{"formula": "Ca2Ir4Sb3Bi", "sg": "P-4m2", "xc": "ML-r2SCAN", "ρ0λ along the best axis [×10⁻¹⁶ Ω m²]": 16}
{"formula": "terbium oxytelluride (Tb₂O₂Te)", "sg": "I4/mmm", "xc": "ML-HSE06", "remark": "4f levels left out", "estimated spin-orbit-corrected direct band-gap energy [eV]": 2.7}